# Predictions of a model fitted to DFT for known or invented materials (not simulated directly)

When Rb<sub>2</sub>Li<sub>2</sub>SnS<sub>4</sub> (C2/m) is calculated with ML-r2SCAN shifted to the HSE06 gap, the photon energy at which the direct absorption coefficient reaches 10 μm⁻¹ is 3.5 eV.

We ran ML-r²SCAN on Sr<sub>4</sub>Zn<sub>3</sub>Mg (Pmm2) and found that its L* (CIELAB colour) is 85.

We ran ML-r²SCAN on GaFe<sub>4</sub>Ir<sub>4</sub>Pt<sub>6</sub> (Pma2) and found that its DOS at E<sub>F</sub> is 0.57 per eV per atom.

When Pd<sub>3</sub>O<sub>2</sub>Ga<sub>2</sub> (C2/m) is calculated with ML-r²SCAN, the inverse volume compressibility is 122 GPa.

When WZrB24 (R-3m) is calculated with ML-r²SCAN, the 650 nm reflectance is 30 %.

When the CsH(110) surface (Fm-3m) is calculated with ML-r²SCAN, the filled surface-state position with respect to the VB maximum is 0.24 eV.

We ran ML-r2SCAN shifted to the HSE06 gap on BaSiN<sub>2</sub> (I-42d) and found that its α<sub>direct</sub> at λ = 589 nm is 0 per μm.

When Pd<sub>2</sub>HfO<sub>6</sub> (P-31m) is calculated with ML-r²SCAN, the cohesive energy E<sub>c</sub> is 5.0 eV/atom.

We ran ML-r²SCAN on Sc<sub>4</sub>Mg<sub>3</sub> (I4/mmm) and found that its light transmittance τ<sub>v</sub> of a 10 nm layer is 27 %.

When Ta5Mo4Pd (P4/mmm) is calculated with ML-r²SCAN, the g(E<sub>F</sub>) is 0.67 per eV per atom.

We ran ML-r²SCAN on Na<sub>3</sub>LiSn<sub>2</sub>O<sub>6</sub> (C2/m) and found that its density-of-states mass of conduction electrons is 0.4 m_e.

When CsRbF4 (P4) is calculated with ML-r²SCAN, the hole effective mass along the c axis is 15 m_e.

We ran ML-r²SCAN on Ba<sub>2</sub>Cu<sub>4</sub>Ag<sub>2</sub>Al (I4/mmm) and found that its imaginary dielectric function ε<sub>2</sub>(633 nm) is 12.

When Cu<sub>2</sub>MnGe<sub>2</sub>S<sub>6</sub> (Cc) is calculated with ML-r²SCAN, the largest spin magnetic moment in an atom-centered sphere is 4.2 μB.

We ran ML-r²SCAN on Ta<sub>9</sub>Al<sub>6</sub>Fe<sub>5</sub>B<sub>2</sub>C<sub>3</sub> (P2) and found that its light transmittance τ<sub>v</sub> of a 10 nm layer is 21 %.